## MnSc3N4 [Cm, no. 8]
ML-B3LYP results
remark: without LO-TO splitting
top zone-centre optical mode: 672 cm-1

## amorphous Sb73Sc27 oxynitride with 18% N
an ML model of a learned potential results
density: 4.86 g/cm^3